Crystal; Space group; Case; Functional; Remark; Result
CuZn(110) on Re-ended ReB2(0001) (rhenium diboride structure); -; -; ML-r²SCAN+rVV10; this method failed a lab check; work of separation 3.89 J/m²
cubic Co21Al2B6; Fm-3m; (111) slab; ML-RPBE; -; adsorption energy of O by RPBE -0.40 eV
monoclinic K7Li2Pa7TeI48; P21/c; -; ML-r²SCAN+rVV10; -; formation energy -1.15 eV per atom
Ca3MoO6; C2/m; -; ML-r²SCAN; -; electronic permittivity 4.30
monolayer WSSe (Se side down) on TiC(100); -; -; ML-r²SCAN+rVV10; -; unrelaxed work of separation 0.42 J/m²
delafossite PtCoO2(01-12) with a trigonal Sm2O2Se(01-11) overlayer; -; -; ML-r²SCAN+rVV10; this method failed a lab check; work of separation 1.27 J/m²
triclinic YGa31O48; P1; -; ML-HSE; -; estimated band gap 4.19 eV
Si0.89Ti0.11O1.263N0.491 glass; -; -; ML-r²SCAN; a learned potential made the glass; formation energy -2.32 eV/atom
orthorhombic CeMnCoB6; Pbam; -; ML-r²SCAN; -; shear modulus 195 GPa
amorphous Ti58Al25Hf17 oxide; -; -; ML-r²SCAN+rVV10; a learned potential made the glass; density 4.88 g/cm³
PbZr0.5Hf0.5O3/SrTiO3 on Ba0.5Ca0.5HfO3(001); -; -; an ML model of a dielectric-dependent hybrid + SOC; this method failed a lab check; electron barrier from the first layer into the second -0.50 eV
film of VNi2Ga on H-terminated diamond(001); -; -; ML-r²SCAN with HSE06 band edges; this method failed a lab check; electron barrier 4.91 eV
monoclinic ZrNb5C4; C2/m; (100) slab; ML-r²SCAN; -; work function 3.99 eV
film of Ti3Pt on CdZnTe2(110); -; -; ML-r²SCAN with HSE06 band edges; this method failed a lab check; electron barrier 0.37 eV
Ta(110) on X1 oxyorthosilicate-structured La2SiO5(−101); -; -; ML-r²SCAN+rVV10 with HSE06 band edges; -; electron barrier 2.02 eV
rhombohedral ZnIn3Ga21Au8; R-3; -; ML-r²SCAN; -; plasma frequency 4.67 eV
monoclinic Mn2VSe4; P21/m; -; ML-r²SCAN+rVV10; -; estimated band gap 0.00 eV
Ir(111) on Na2O(111) (antifluorite structure); -; -; ML-r²SCAN+rVV10 with HSE06 band edges; -; electron barrier 2.64 eV
amorphous SiO2/HfO2 with an oxide layer of 75% Gd and 25% Pr; -; -; ML-r²SCAN; "a learned potential made the glass; this method failed a lab check; the HfO2 is largely crystalline"; threshold shift -0.496 V
triclinic P3Te7; P-1; -; ML-r²SCAN; -; bulk modulus 12.1 GPa
Si0.43Zr0.29Sr0.19Al0.09O0.864N0.601 glass; -; -; ML-r²SCAN+rVV10; a learned potential made the glass; formation energy -2.46 eV/atom
trigonal Sc2ZrSe3; P-3m1; -; ML-HSE; -; estimated band gap 0.00 eV
orthorhombic ScInTe3; Cmc21; Te antisite on the In site (Te_In); ML-r²SCAN+rVV10 with HSE06 band edges; further charges may be stable; transition level above valence band (0/-1) 0.57 eV
film of TaSn2 on SiGe(001); -; -; ML-r²SCAN with HSE06 band edges; this method failed a lab check; electron barrier 0.74 eV